Learned estimates of DFT results for known or invented materials:

tetragonal SrHf2Sc3Pd4Pt2 in P4mm, No. 99 by ML-DFT-r2SCAN -> B/G ratio 3.07
rhombohedral Ba6ScNb6IrO24 in R-3, No. 148 by ML-DFT-HSE06 -> predicted electronic band gap Eg with SOC included 2.41 eV
tetragonal SrInSn3 in I4mm, No. 107 by ML-DFT-r2SCAN -> transverse elastic wave velocity vt 1.079 km/s
Na2NpO4 in Pbam by ML-DFT-r2SCAN -> predicted electronic band gap Eg with SOC included 1.40 eV
monoclinic HoScPd2 in Cm, No. 8 by ML-DFT-r2SCAN -> C13 79 GPa
cubic NaSm3F10 in Fm-3m, No. 225 by ML-DFT-r2SCAN (remark: 4f levels left out) -> predicted volume deformation potential of the minimum direct band gap -1.98 eV
orthorhombic Er2TiO5 in Pnma, No. 62 by ML-DFT-r2SCAN -> longitudinal speed of sound 5.96 km/s
tetragonal Mn2Si2Se3S3 in P4/mmm, No. 123, temperature: 300 K by ML-r2SCAN+rVV10 -> κph ∥ c 1.42 W/(m K)
Co6Ni4Ag15 in P-1 by ML-DFT-r2SCAN -> lowest bulk plasmon energy 8.8 eV
Fd-3m LaPt2(111) on I-42m Zr3GeO8(001) by ML-r2SCAN+rVV10 -> shortest interatomic distance across the interface 2.28 Å
trigonal KMgInCl6 in P-31m, No. 162 by ML-r2SCAN+rVV10 shifted to the HSE06 gap -> α_dir(589 nm) 0.0 per μm
tetragonal Sr2Au3Ga4Al in P-4m2, No. 115 by ML-DFT-r2SCAN -> absorption cross section per particle volume (C_abs/V) for a small sphere immersed in water, 400 to 700 nm 20.6 μm²/μm³
orthorhombic FeY4 in Pnnm, No. 58 by ML-DFT-r2SCAN -> Debye temperature 234 K
tetragonal SrMgCuW2 in I-4m2, No. 119 by ML-DFT-r2SCAN -> C13 56 GPa
orthorhombic YbNbSi in Pnma, No. 62 by ML-DFT-r2SCAN -> dip reflectance 46.2 %
tetragonal Fe9S in P4/mmm, No. 123 by ML-DFT-r2SCAN -> absolute value of the spin polarization at EF 39.3 %
tetragonal Hf2Co2Ni2GaAl in P-4m2, No. 115 by ML-DFT-r2SCAN -> degree of spin polarization of the current 92 %
orthorhombic Cs3BO3 in Pbam, No. 55 by ML-r2SCAN shifted to the HSE06 gap -> ideal PCE at 0.5 μm absorber thickness (direct transitions only) 0.0 %
tetragonal CuHg2AsS4 in I-4, No. 82, temperature: 300 K by ML-DFT-r2SCAN -> mode-heat-capacity-weighted average anharmonic linewidth as a percentage of frequency 7.23
triclinic Ag2VNO2F6 in P-1, No. 2 by ML-r2SCANh -> predicted Eg^dir 2.65 eV
monoclinic Cd2Sn2SiGe3 in C2, No. 5 by ML-r2SCAN+rVV10 -> lattice vibrational free energy at 100 K 21.0 meV atom⁻¹
monoclinic CaGa2I4 in C2/m, No. 12 by ML-r2SCAN with spin–orbit coupling -> valence-band spin-splitting constant 0.0000 eV Å
tetragonal ZnMn3Te4 in P-4m2, No. 115 by ML-DFT-r2SCAN -> Curie–Weiss temperature -601 K
hexagonal MgNi6Cu in P-6m2, No. 187 by ML-DFT-r2SCAN -> ε″ (interband, 2 eV) 18.1
tetragonal Y3PdAl2 in P4/mmm, No. 123 by ML-DFT-r2SCAN -> absorption cross section per particle volume (C_abs/V) for a small sphere immersed in water, 400 to 700 nm 16.0 μm²/μm³
Ca2ZrZn6In3Cu12 in Pmma by ML-DFT-r2SCAN -> C12 71 GPa
Mn3O2F6 in P-1 by ML-r2SCAN+U+rVV10 -> real relative permittivity (n² − k²) at 633 nm 3.2
monoclinic LuYTe3 in C2, No. 5 by ML-DFT-r2SCAN -> r2SCAN gap without SOC 0.81 eV
tetragonal HfCo4As2 in P4_2/mnm, No. 136 by ML-DFT-r2SCAN -> spectral width of the hyperbolic regime 0.000 eV
monoclinic ZrNb4O13 in Cc, No. 9 by ML-DFT-r2SCAN -> highest phonon frequency ω_max 1056 cm-1
cubic K3SbSe3 in P2_13, No. 198 by ML-r2SCAN+rVV10 -> longitudinal speed of sound 2.93 km/s
orthorhombic Y6InSe2S3 in C222_1, No. 20 by ML-DFT-r2SCAN -> ε″ (interband, 0.75 eV) 31.3